Compound & Functional & Remark & Unrelaxed work of separation [J/m²] \\
\hline
crystalline MoAlC2/a-Al2O3 interface & ML-r²SCAN & a learned potential made the glass & 2.01 \\
Sc3Al/a-SiO2 interface & ML-r²SCAN & a learned potential made the glass & 3.43 \\